Estimates for ideal, clean interfaces

With surrogate r2SCAN+rVV10, we obtain for VRh3 (111)/hexagonal MoS2 (0001) (remark: this method failed a lab check: work of separation) a work of separation W_sep of 1.78 J m⁻². Calculations on Hf3Ge2 (111)/Re (10-11) with surrogate r2SCAN+rVV10 yield a work of separation W_sep of 4.56 J m⁻². With surrogate r2SCAN+rVV10, we obtain for La (001) on an orthorhombic perovskite-structured CaSnO3 (001) substrate (remark: this method failed a lab check: a work of adhesion's change between two substrates) a work of separation W_sep of 3.19 J m⁻². Calculations on Hf (0001) on an orthorhombic perovskite-structured YAlO3 (100) substrate with surrogate r2SCAN+rVV10 (remark: this method failed a lab check: a work of adhesion's change between two substrates) yield a work of separation W_sep of 2.26 J m⁻². Calculations on YbIn (111)/LaRh2 (111) with surrogate r2SCAN+rVV10 yield a work of separation W_sep of 2.63 J m⁻². With surrogate r2SCAN+rVV10, we obtain for PdCoO2 (01-15)/Gd3GaO6 (110) (remark: this method failed a lab check: work of separation) a work of separation W_sep of 2.02 J m⁻². With surrogate r2SCAN+rVV10, we obtain for CuZn (110) on a C-terminated tungsten carbide-structured WC (0001) substrate (remark: this method has passed no lab check, and failed one on pairs that react) a work of separation W_sep of 4.02 J m⁻². Calculations on Ag (111) on a C (110) (diamond type) substrate with surrogate r2SCAN+rVV10 (remark: this method failed its lab check) yield a work of separation W_sep of 1.99 J m⁻².